Rough figures, taken from calculations and perturbed at random.

The short answer is that the approximate r2SCAN meta-GGA partition energy (inside GaP less inside Si) for interfacial Li_i in GaP/Si(001) (1.69×10¹⁴ per cm²) is about 0.38 eV.
What does approximate HSE06 hybrid DFT give for the binding energy (positive if they attract) (between neutral defects) of a complex of substitutional carbon on the aluminum site and the oxygen vacancy in alpha-aluminium oxide (remark: C_Al–v_O can rearrange into a lower defect)? about 1.9 eV.
In the approximate dielectric-dependent hybrid + spin-orbit coupling description of the LaGaxSc1−xO3 (x = 0.75)/KxNa1−xTaO3 (x = 0.5) interface on SrTiO3(001) (remark: this method failed a lab check: barrier for electrons), the electron barrier from the first layer into the second is -2.84 eV.
System: Cu_i at the AlAs/GaAs(001) heterointerface (1.56×10¹⁴ per cm²); functional: approximate r2SCAN meta-GGA; segregation energy (from the interior of AlAs): 0.0 eV.
The binding energy (positive if they attract) (As_C(+1) + S_C(+2) → As_C–S_C(+3)) obtained with approximate HSE06 hybrid DFT for a complex of arsenic on a lattice site and sulfur on a lattice site in diamond (carbon) (remark: As_C–S_C(+3) may not be converged) is about -4.0 eV.
The approximate r2SCAN with HSE06 band edges functional places the electron barrier for HfGe on 3C-SiC(001) (remark: this method failed its lab check) at about 0.43 eV.
The approximate r2SCAN meta-GGA data give the top of the highest hop in which the guest moves for diffusion of the Ta_Nb-V_Nb complex in bcc niobium metal as 0.96 eV.
In this work, the free energy of segregation to grain boundaries for Ge in Ta at 650 K at the approximate r2SCAN meta-GGA level is -1.4 eV.
If you need the hole barrier from the first layer into the second for the In0.5625Al0.1875Ga0.25P/AlxGa1−xAs (x = 0.9375) interface on GaAs(110), approximate HSE06 + spin-orbit coupling gives 0.0 eV.
With the approximate HSE06 hybrid DFT functional, the binding energy (positive if they attract) (Al_La(0) + Si_La(-1) → Al_La–Si_La(-1)) for a complex of substitutional aluminum on the lanthanum site and substitutional silicon on the lanthanum site in A-lanthanum(III) oxide works out to 0.6 eV.
Turning to Al on Ge's site next to a vacancy of O in rutile GeO2 (P42/mnm), the approximate r2SCAN meta-GGA lowest energy found relative to the nearest pair (charge +1, 3.35 Å apart) amounts to about 0.28 eV.
The approximate r2SCAN meta-GGA lowest energy found relative to the nearest pair (charge -2, 5.44 Å apart) for a complex of substitutional silver on the cadmium site and substitutional arsenic on the tellurium site in zinc blende cadmium(II) telluride (F-43m) is about -0.41 eV.
Evaluating the electron barrier from the first layer into the second for the SrZrxHf1−xO3 (x = 0.25)/LaScO3 interface on SrZrO3(001) (remark: this method failed a lab check: barrier for electrons) with approximate dielectric-dependent hybrid + spin-orbit coupling gives about 0.56 eV.
Going by approximate r2SCAN meta-GGA, the segregation energy (from the interior of Si0.5Ge0.5) for an interfacial Sn_Ge or Sn_Si defect in the Si0.5Ge0.5/Si(111) heterostructure (1.95×10¹⁴ per cm²) (remark: the alloy is an ordered stand-in) should be about 0.0 eV.
In this work, the unrelaxed work of separation for 1L-arsenene contacted by Zn(0001) at the approximate r2SCAN+rVV10 level is 0.33 J/m².
According to approximate r2SCAN meta-GGA, the lowest energy found relative to the nearest pair (charge +1, 3.85 Å apart) for B on Si's site next to Te on Si's site in diamond cubic Si (Fd-3m) equals 0.30 eV.
